| compound | space group | system | theory | remark | result |
|---|---|---|---|---|---|
| SmHf₄Si₂Se₈S | #162 | (21̄1̄2) surface | ML-r²SCAN+rVV10 | - | work function 4.55 eV |
| Nd2BiO2 | P-3m1 | - | ML-r²SCAN+rVV10 | - | formation energy -2.77 eV per atom |
| Ag(111)/rock salt-structured NbC(110) | - | - | ML-r²SCAN+rVV10 | this method failed a lab check | work of separation 2.45 J/m² |
| Zr₁₂Sn₃TcO₃₂ | #42 | - | ML-DFT (r2SCAN) | without LO-TO splitting | highest zone-center phonon 769 cm⁻¹ |
| ErY₂CuO₆ | #2 | - | ML-DFT (r2SCAN) | - | shear modulus 67 GPa |
| NiAg₂Te₅ | #12 | (312̄) surface | ML-RPBE | - | adsorption energy of OOH by RPBE 4.24 eV |
| RuAl(110)/1L-MoTe₂ | - | - | ML-r²SCAN+rVV10 | - | unrelaxed work of separation 1.53 J/m² |
| SiO₂/HfO₂ (amorphous, oxide dipole layer with Ag/V = 50/50) | - | - | ML-DFT (r2SCAN) | a learned potential made the glass; this method failed a lab check; the HfO2 is largely crystalline | threshold shift -0.616 V |
| ZrFeAg₂N₃O₁₂ | #2 | - | ML-DFT (r2SCAN) | - | shear modulus 15.2 GPa |
| Sr₃AlAs₃ | #64 | Co_Al | ML-hybrid DFT (HSE06) | further charges may be stable | transition level above valence band (0/-1) 0.40 eV |
| Sr₄YbF₁₀ | #139 | - | ML-hybrid DFT (HSE06) | - | predicted band gap 1.93 eV |
| Tl₃PuF₇ | #8 | - | ML-r²SCAN+U | without LO-TO splitting | highest zone-center phonon 465 cm⁻¹ |